melt-quenched amorphous 47.1GeO₂·28.9SnO₂·17.1TeO₂·7Ga₂O₃; ML-DFT-r2SCAN (remark: a learned potential made the glass); static relative permittivity: 10.6
Mg2NiGa in P21/m, neutral Ga vacancy, Ga-rich; ML-r2SCAN+rVV10; formation energy: 1.69 eV
monoclinic CsYSeS in P2₁/m; ML-HSEsol (remark: without LO-TO splitting); highest optical phonon frequency at Γ: 274 cm-1
hexagonal barium oxide (BaO) in P6₃/mmc; ML-r2SCAN, quasi-harmonic to first order; r²SCAN orientation-averaged coefficient of linear thermal expansion at 300 K: 15.7 ×10⁻⁶ K⁻¹
SrV4O10 in P-1; ML-r2SCAN+U and HSE06; ε∞: 4.43
Fm-3m PbF2(110) on Cmc21 K2S3(010); ML-r2SCAN+rVV10 (remark: this method failed a lab check); work of separation: 0.61 J/m²
SrCaGe (001) [Pnma]/LaFeO₃ (110) [Pnma]; ML-r2SCAN+rVV10 (remark: this method failed a lab check); work of separation: 1.70 J/m²
Ag (111)/monolayer WSe₂ contact; ML-r2SCAN+rVV10; work per unit area to rigidly separate the interface: 0.64 J/m²
tetragonal SmOF in P4/nmm, (001) surface, from the bulk band edges; ML-DFT-r2SCAN (remark: 4f levels left out); ionization potential: 7.35 eV
triclinic C₃₂H₃₂N₂ in P1̄, (1̄11) surface, from the bulk band edges; ML-DFT-HSE06; ionization potential: 5.51 eV
cubic cobalt palladium telluride (CoPd₆Te) in Fm3̄m; ML-DFT-PBEsol; modulus of rigidity: 47.2 GPa
melt-quenched amorphous 49.4HfO₂·17.6Al₂O₃·32.9ZrO₂; ML-r2SCAN with HSE06's shift (remark: a learned potential made the glass; this method failed a lab check); predicted Tauc-plot optical bandgap: 5.39 eV